Estimated by a model fitted to DFT

Task: estimate the ML-predicted HSE06 result for substitutional Zr on the Al site paired with substitutional As on the N site (Zr_Al–As_N) in wurtzite AlN (P63mc, hexagonal).
Answer: pairing energy for As_N⁰ + Zr_Al⁰ → (As_N–Zr_Al)⁰ (positive means attraction) 0.41 eV

Task: estimate the ML-predicted HSE06 result for an interstitial Ni atom paired with substitutional Sc on the Al site (Ni_i–Sc_Al) in rhombohedral AlLaO3 (R-3c, rhombohedral).
Answer: pairing energy for Sc_Al⁰ + Ni_i⁰ → (Sc_Al–Ni_i)⁰ (positive means attraction) 0.26 eV